Surrogate-model predictions

crystal	method	remark	interfacial work of separation [J/m²]
P63/mmc V2GaC(0001) on Pnna GeAsSe(001)	ML-predicted r2SCAN+rVV10	this method failed a lab check: work of separation	2.5
Im-3m Nb(110) on Fm-3m NdTe(100)	ML-predicted r2SCAN+rVV10	-	2
HfSiO₄ (100) (I4₁/amd)/SrCO₃ (001) (Pnma) stack	ML-predicted r2SCAN+rVV10	-	0.6
Fm-3m LaSe(100) on P63/mmc AuSn(0001)	ML-predicted r2SCAN+rVV10	-	1.7
Pm-3m NiAl(110) on I4/mcm CuAl2(110)	ML-predicted r2SCAN+rVV10	-	2.8
HfB₂ (0001) (P6/mmm)/BAsO₄ (100) (I-4) stack	ML-predicted r2SCAN+rVV10	this method failed a lab check: work of separation	4.5
Fe₂B (101) (I4/mcm)/La₂O₂Se (01-11) (P-3m1) stack	ML-predicted r2SCAN+rVV10	this method failed a lab check: work of separation	1.6
TaN (10-11) (P-6m2)/Ca₂AsI (0001) (R-3m) stack	ML-predicted r2SCAN+rVV10	this method failed a lab check: work of separation	0.5
Ta₅Si₃ (110) (I4/mcm)/Ta (110) (Im-3m) stack	ML-predicted r2SCAN+rVV10	-	4.6
Pnnm FeP2(101) on Fd-3m ZnGa2O4(100)	ML-predicted r2SCAN+rVV10	-	2.1
HgIn (01-12) (R-3m)/YRh₂ (100) (Fd-3m) stack	ML-predicted r2SCAN+rVV10	-	2.7
V₅Si₃ (100) (I4/mcm)/AuBr (001) (P4₂/ncm) stack	ML-predicted r2SCAN+rVV10	this method failed a lab check: work of separation	2
Ir₂Si (010) (Pnma)/MgSe (100) (Fm-3m) stack	ML-predicted r2SCAN+rVV10	this method failed a lab check: work of separation	1.1
WN (10-10) (P-6m2)/V₃S (100) (I-42m) stack	ML-predicted r2SCAN+rVV10	-	3.1
Hf₃AlN (010) (Cmcm)/Ag (111) (Fm-3m) stack	ML-predicted r2SCAN+rVV10	-	3.1
CoGa (111) (Pm-3m)/Al (100) (Fm-3m) stack	ML-predicted r2SCAN+rVV10	-	4.1
Ba₃SnO (100) (Pm-3m)/Pt (100) (Fm-3m) stack	ML-predicted r2SCAN+rVV10	-	3.1
Ti₃Al (10-10) (P6₃/mmc)/TaN (10-10) (P-6m2) stack	ML-predicted r2SCAN+rVV10	-	3.8
Ta (100) (Im-3m)/TiGa₃ (112) (I4/mmm) stack	ML-predicted r2SCAN+rVV10	-	3.6
AlN (11-20) (P6₃mc)/K₂Pt (110) (Fm-3m) stack	ML-predicted r2SCAN+rVV10	-	0.8
V₃B₄ (001) (Immm)/Co₂B (101) (I4/mcm) stack	ML-predicted r2SCAN+rVV10	-	4.8
V₃B₄ (001) (Immm)/ScPt₃ (100) (Pm-3m) stack	ML-predicted r2SCAN+rVV10	-	4.8
ZnF₂ (110) (P4₂/mnm)/BeS (110) (F-43m) stack	ML-predicted r2SCAN+rVV10	-	1.1
Ca (001) on top of orthorhombic perovskite-structured NaTaO₃ (120)	ML-predicted r2SCAN+rVV10	this method failed a lab check: a work of adhesion's change between two substrates	1.3
ThRh₃ (111) (Pm-3m)/Hf₃Al₃C₅ (0001) (P6₃/mmc) stack	ML-predicted r2SCAN+rVV10	-	3.7
Sr (111) on top of Si₃N₄ (10−10) (α-silicon nitride type)	ML-predicted r2SCAN+rVV10	this method failed its lab check	2.3
Co₂FeGa (100) (Fm-3m)/BaNbO₃ (100) (Pm-3m) stack	ML-predicted r2SCAN+rVV10	-	3.3
LaMg (100) (Pm-3m)/SrPd₂ (110) (Fd-3m) stack	ML-predicted r2SCAN+rVV10	-	2.8
Nb₅Si₃ (110) (I4/mcm)/FePt (100) (P4/mmm) stack	ML-predicted r2SCAN+rVV10	-	4.3
Mo₂B (101) (I4/mcm)/Ni₂Si (101) (Pnma) stack	ML-predicted r2SCAN+rVV10	-	4.7
CuS (0001) (P6₃/mmc)/KBr (100) (Fm-3m) stack	ML-predicted r2SCAN+rVV10	this method failed a lab check: work of separation	0.4
Ba₂Bi₂O₅ (100) (P2₁/c)/ZnS (10-10) (P6₃mc) [4H polytype] stack	ML-predicted r2SCAN+rVV10	-	0.6